Properties predicted by machine learning for real and hypothetical materials (not first-principles results).

| crystal | space group | theory | splitting between the top valence band and the next same-spin band [eV] |
|---|---|---|---|
| K6GaIr3F21 | P-3m1 | ML-r2SCAN | 0.00 |
| Ni2AlO2(BO3) | Pbam | ML-r2SCAN+U | 0.00 |